Estimates, from a fitted model

# ML-estimated volume per atom of SnHo3C (Pm-3m, #221): 22.5 Å³
Under ambient conditions, RbH6C2Se2NO4 has an ML-estimated average atomic volume of 13.01 Å^3.
Sample: TeC2O6. Known ML-estimated average volume per atom: 13.24 Å³.